Machine-learning estimates for known or invented materials

| formula | space group | case | method | result |
|---|---|---|---|---|
| ThTiW6N8 | Pm-3m | - | ML-r²SCAN | orientation-averaged linear expansion coefficient α(300 K) 6.3 10⁻⁶/K |
| Ni4Pt | R-3m | (01-18) surface | ML-r2SCAN+rVV10 | specific surface energy 2.40 J/m² |
| LaIrCuGa4 | P-3m1 | - | ML-r²SCAN | E_form -0.54 eV per atom |
| (101)-oriented Ba4MnAlCu4Po2 surface | Pm | - | ML-RPBE | RPBE ΔE_ads(*N) -0.62 eV |